Machine-learning estimates, not calculations

formula & symmetry & case & theory & migration barrier [eV] \\
\hline
β-silicon nitride & - & indium interstitial migration, 3+ charge state & ML-DFT-r2SCAN & 0.13 \\
monoclinic zirconium oxide & - & vacancy-mediated barium diffusion on the zirconium sublattice, 6- charge state & ML-predicted DFT-r2SCAN & 3.01 \\
3C-silicon carbide & - & vacancy-mediated ruthenium diffusion on the carbon sublattice, neutral charge state & ML-DFT-r2SCAN & 5.43 \\
zinc blende cadmium telluride & - & sulfur interstitial migration, 2+ charge state & estimated DFT-r2SCAN & 0.66 \\
rhombohedral yttrium oxyfluoride & - & chromium interstitial migration, 3+ charge state & ML-predicted DFT-r2SCAN & 1.77 \\
YF3 & Pnma & Zr migration by the interstitial mechanism, orthorhombic, charge 0 & surrogate DFT-r2SCAN & 0.98 \\
zinc blende ZnS & - & nickel interstitial migration, 2+ charge state & ML-estimated DFT-HSE06 & 0.73 \\
fluorite-type calcium fluoride & - & tin interstitial migration, neutral charge state & ML-DFT-r2SCAN & 0.78 \\
zircon-type hafnium orthosilicate & - & boron interstitial migration, 1+ charge state & ML-predicted DFT-HSE06 & 1.14 \\
corundum aluminium oxide & - & tantalum interstitial migration, 3+ charge state & ML-predicted DFT-r2SCAN & 3.44 \\
zinc blende gallium(III) arsenide & - & tellurium interstitial migration, neutral charge state & ML-estimated DFT-HSE06 & 0.96 \\
zinc blende ZnTe & - & manganese interstitial migration, 1+ charge state & ML-predicted DFT-r2SCAN & 0.32 \\
BAs & F-43m & Be migration by the interstitial mechanism, zinc-blende, charge +2 & surrogate DFT-r2SCAN & 1.05 \\
β-gallia & - & tantalum interstitial migration, 2+ charge state & ML-estimated DFT-HSE06 & 1.46 \\